* trigonal CaZn2(BO3)2 (space group P-3, no. 147), temperature: 300: ML-r2SCAN+rVV10 average lattice thermal conductivity κ_L at 300 K without isotope scattering (Boltzmann transport equation, r2SCAN) 5.1 W/(m K)
* rhombohedral FeCrF6 (space group R-3, no. 148), evaluated at temperature T = 300 K: ML-r2SCAN+U isotopically pure lattice thermal conductivity 10.4 W/(m K)
* GaTiF6 (space group P-1), at 300 K: ML-r2SCAN+U isotopically pure lattice thermal conductivity 6.1 W/(m K)
* Zn9PbI2Cl6O6 (space group P-1), at 300 K: ML-r2SCAN+rVV10 isotopically pure lattice thermal conductivity 0.83 W/(m K)